Approximate values: calculated results with some random noise added.

For the work per unit area to separate the interface into two free surfaces for the Ir$_3$Si$_4$(100) (Pnma)/InN(10$\bar{1}$0) (P6$_3$mc) interface (remark: this method failed a lab check: work of separation), the approximate r²SCAN+rVV10 value is 3.40 J m-2.
If you need the E(solute at interface) − E(solute in bulk AlN) for indium substituted for aluminum or gallium at the interface between AlN and the GaN(0001) substrate (2.85×10¹⁴/cm²), approximate HSE06 gives -0.01 eV.
Estimated valence-band offset (Si$_{0.53125}$Ge$_{0.34375}$Sn$_{0.125}$ minus Si$_{0.21875}$Ge$_{0.78125}$) for a Si$_{0.53125}$Ge$_{0.34375}$Sn$_{0.125}$/Si$_{0.21875}$Ge$_{0.78125}$ heterostructure grown on Ge(110) (approximate HSE06 + spin-orbit coupling): 0.1 eV.
The predicted association energy for $\mathrm{S_{O}}$[6+] + $\mathrm{Vac_{O}}$[2+] → ($\mathrm{S_{O}}$-$\mathrm{Vac_{O}}$)[8+] (positive if bound) for a S–vacancy defect pair ($\mathrm{S_{O}}$–$\mathrm{Vac_{O}}$) in monoclinic HfO$_2$ (remark: S_O–v_O(+8) is lower with its parts further apart; S_O–v_O(+8) has rearranged away from the named sites; S_O–v_O(+8) may not be converged; the host may rearrange around S_O–v_O(+8); the host may rearrange around S_O(+6); S_O(+6) may not be converged; a level of S_O–v_O may be missing), using approximate HSE06, is about -1.62 eV.
We consider F on O's site next to Y on Zr's site in HfZrO4 (Pc, an ordered alloy), for which the approximate HSE06 donor level (+/0) above E$_v$ is 0.34 eV.
Next is a C–vacancy defect pair ($\mathrm{C_{O}}$–$\mathrm{Vac_{O}}$) in HfZrO$_4$ (Pc, ordered alloy phase), where approximate r²SCAN puts the transition level (0/2-) above E$_v$ at about 3.56 eV.
